Estimates for ideal, clean interfaces

Fm-3m NdTe(100)/Fm-3m YP(100) by ML-estimated r²SCAN+rVV10 → separation work 0.8 J/m2
Fm-3m LaH2(110)/P6/mmm YSi2(10-10) by ML-estimated r²SCAN+rVV10 → separation work 1.48 J/m2